| compound | symmetry | method | result |
|---|---|---|---|
| orthorhombic Sr2Si(001)/cubic ScS(100) junction | - | ML-r2SCAN+rVV10 | d_min (film–substrate) 2.75 Å |
| Bi2PdMnO6 | R3, no. 146 | ML-r2SCAN+U and HSE06 | optical index n 3.12 |
| Bi5Y3O12 | I212121, no. 24 | ML-r²SCAN | wavenumber of the highest-lying longitudinal polar phonon 619 cm-1 |
| FeGa2Sn | P4/nmm, no. 129 | ML-r²SCAN | density of states at the Fermi level 0.415 per eV per atom |